Surrogate-model predictions for materials that may not exist (not simulated directly):

Formula; Method; Remark; ρ [g/cc]
melt-quenched amorphous Si–Zr–O–N (32.5 at.% Si, 7.6 at.% Zr, 19.2 at.% O and 40.7 at.% N); ML-r²SCAN+rVV10; a learned potential made the glass; 3.4
melt-quenched amorphous Y–Ti–O (28.1 at.% Y, 9.9 at.% Ti and 62 at.% O); ML-r²SCAN+rVV10; a learned potential made the glass; 4.9
amorphous Sb50Ge13Se37; ML-r²SCAN+rVV10; a learned potential made the glass; 5.5
a-CoNiHfB (atomic ratio Co:Ni:Hf:B = 43:22:14:21); ML-r2SCAN; a learned potential made the glass; 9.9